Estimated by a model fitted to DFT

Ag₃Sn(001)/PtSn₂(111) junction; estimated r²SCAN+rVV10; interfacial work of separation 1.18 J/m2
R32 Ni3Se2(10-11) on Fm-3m LuS(100); estimated r²SCAN+rVV10; interfacial work of separation 1.59 J/m2
Sn(101)/BaAu₂P₄(011) junction; estimated r²SCAN+rVV10 (remark: this method failed a lab check: work of separation); interfacial work of separation 1.01 J/m2
Ni₂Si(101)/Ni₂Ge(101) junction; estimated r²SCAN+rVV10; interfacial work of separation 4.29 J/m2
P42/mnm SnO2(101) on I-4 InPS4(100); estimated r²SCAN+rVV10; interfacial work of separation 0.67 J/m2
P63/mmc Mg(10-11) on Fd-3m Ti2C(111); estimated r²SCAN+rVV10; interfacial work of separation 2.67 J/m2
LaRh₂(111)/HfC(100) junction; estimated r²SCAN+rVV10; interfacial work of separation 2.34 J/m2
Ni₃Sn₄(100)/SrCO₃(101) junction; estimated r²SCAN+rVV10 (remark: this method failed a lab check: work of separation); interfacial work of separation 0.73 J/m2
Dy(0001)/HgIn(101̄4) junction; estimated r²SCAN+rVV10; interfacial work of separation 2.35 J/m2
NaF(100)/BaGeF₆(101̄0) junction; estimated r²SCAN+rVV10; interfacial work of separation 0.31 J/m2
Ta₂Ni(110)/CsAu(100) junction; estimated r²SCAN+rVV10 (remark: this method failed a lab check: work of separation); interfacial work of separation 1.86 J/m2
PrCd(100)/PdAs₂(100) junction; estimated r²SCAN+rVV10; interfacial work of separation 2.83 J/m2